Estimates for ideal, clean interfaces

Ti₃InN(110) (Pm-3m)/SnF₄(001) (I4/mmm) interface / surrogate r2SCAN+rVV10 (remark: this method failed a lab check: work of separation) / work of interfacial separation: 4.9 J/m^2
Hf₂Si(101) (I4/mcm)/Co(110) (Fm-3m) interface / surrogate r2SCAN+rVV10 / work of interfacial separation: 4.1 J/m^2